Learned estimates of DFT results (not first-principles results)

Task: estimate the ML-r²SCAN+rVV10 result for monoclinic CaAgAsO₄ [C2/m] (remark: without LO-TO splitting).
Answer: highest phonon wavenumber at q = 0 (without LO–TO splitting) 848 1/cm

Q: What does ML-HSE06 with spin-orbit coupling where it matters, averaged at 300 K give for monoclinic Sr₃Mg₂P₄ [C2/m]?
A: The avg. mh* at the HSE06 level is 0.50 m0.

Q: What does ML-r2SCAN meta-GGA give for tetragonal ZrNb₂Cd₃ [I422]?
A: The bulk elastic modulus is 114 GPa.

Task: estimate the ML-HSE06 hybrid DFT result for a C_Sb center in tetragonal ZnSb₂ [P4₁2₁2] (remark: further charges may be stable).
Answer: E(0/1-) - E_VBM 0.05 eV